Output of a DFT surrogate for possibly hypothetical materials (not first-principles results):

NbPd3 (001) on a ZnP2 (001) substrate
functional: ML-r2SCAN+rVV10
remark: this method failed a lab check
work per unit area to separate the interface into two free surfaces: 2.43 J/m^2

PHF4 (space group Fmm2)
functional: ML-r2SCAN+rVV10
effective mass of holes: 6.6 m₀